ML-r2SCAN with HSE06's shift gives amorphous Sb₀.₃₉P₀.₁₆Se₀.₄₅ (remark: a learned potential made the glass; this method failed a lab check) a predicted E_g (Tauc) of 0.95 eV. ML-r2SCAN with HSE06's shift gives amorphous Ga₀.₀₉As₀.₂Se₀.₇₁ (remark: a learned potential made the glass; this method failed a lab check) a predicted E_g (Tauc) of 1.46 eV. ML-r2SCAN with HSE06's shift gives amorphous Si56Y34Mg10 oxynitride with 5% N (remark: a learned potential made the glass; this method failed a lab check) a predicted E_g (Tauc) of 5.86 eV. ML-r2SCAN with HSE06's shift predicts that amorphous Ge₀.₆₅Sb₀.₀₃Se₀.₃₂ (remark: a learned potential made the glass; this method failed a lab check) has a predicted E_g (Tauc) of 0.48 eV.